We used a machine-learned model to estimate what the named method would give for every value below; these are not calculations or measurements. Some random noise has been added.

The ML-predicted r2SCAN number for the segregation energy (negative when the best interface site is more stable than a site inside the semiconductor) of the Hf interstitial at the buried interface of Ni3Sb-covered Si(001) (remark: an idealized interface) is -3.54 eV.
ML-predicted r2SCAN predicts the bulk-to-interface segregation energy for an interstitial Pd atom sitting between the Y3Si5 film and the Ge(111) surface (remark: an idealized interface) to be -3.3 eV.
The short answer is that the ML-predicted r2SCAN segregation energy per dopant atom for In on a host lattice site at the buried interface of Sb-covered Si(001) (remark: an idealized interface) is -1.8 eV.
The entry for a single Ta interstitial at the interface between amorphous Sc0.9Hf0.1O1.55 and Si(001) (remark: an idealized interface; a learned potential made the glass) records the ML-predicted r2SCAN segregation energy as 0.2 eV.
In the ML-predicted r2SCAN description of substitutional Sb on the Si site at the junction of V3Ge and Si(110) (remark: an idealized interface), the segregation energy (negative when the best interface site is more stable than a site inside the semiconductor) is -1.3 eV.
Within ML-predicted r2SCAN, the bulk-to-interface segregation energy for the Se_Si substitutional defect where Mo3Ge meets Si(110) (remark: an idealized interface) comes to -2.03 eV.
Here the bulk-to-interface segregation energy for the Pd5B2/Si(111) interface with an interstitial Mn atom (remark: an idealized interface) is given by ML-predicted r2SCAN as -1.3 eV.
Note that the ML-predicted r2SCAN segregation energy (negative when the best interface site is more stable than a site inside the semiconductor) for a single N interstitial located at the Si(111)/Sr boundary (remark: an idealized interface) is -2.7 eV.
Turning to substitutional B in the interfacial region of CaGe/Ge(110) (remark: an idealized interface), the ML-predicted r2SCAN minimum segregation energy (interface minus semiconductor interior, at the most favourable site) amounts to -0.1 eV.
The interface segregation energy (lowest-energy interface site minus semiconductor bulk site) obtained with ML-predicted r2SCAN for an interstitial O atom at the plane of contact between amorphous Ho2Si2O7 and Si(001) (remark: an idealized interface; a learned potential made the glass) is -1.35 eV.
Estimated interface segregation energy (lowest-energy interface site minus semiconductor bulk site) for a single F interstitial at the interface between IrGa and Si(111) (remark: an idealized interface) (ML-predicted r2SCAN): about -1.4 eV.
Note that the ML-predicted r2SCAN segregation energy (best interface site versus semiconductor bulk, negative values favour pile-up) for an interface between VN (rock salt) and Si(111) containing the Mn_i defect (remark: an idealized interface) is -0.9 eV.
For an interstitial C atom at the interface between PtGe (MnP type) and Si(111) (remark: an idealized interface), the ML-predicted r2SCAN segregation energy per dopant atom is -0.7 eV.
For one Ti atom in an interstitial position where PtIn2 (relaxed from COD 9009697) meets Si(111) (remark: an idealized interface), the bulk-to-interface transfer energy (dopant energy at the best interface site minus that in the semiconductor) at the ML-predicted r2SCAN level of theory is -1.9 eV.
